Properties predicted by machine learning for known or invented materials:

ML-DFT (r2SCAN) run on orthorhombic MoMn6Co (Fmmm) finished: lowest plasma frequency = 2.1 eV
ML-DFT (r2SCAN) run on triclinic Ca6AlAg5Pd27 (P-1) finished: lowest plasma frequency = 2.7 eV